* RhTe2/single-layer GaS: ML-r2SCAN+rVV10 with HSE06 band edges (remark: this method failed a lab check) electron barrier 1.34 eV
* monolayer arsenene on Ag(110): ML-r2SCAN+rVV10 with HSE06 band edges (remark: this method failed a lab check) electron barrier 0.50 eV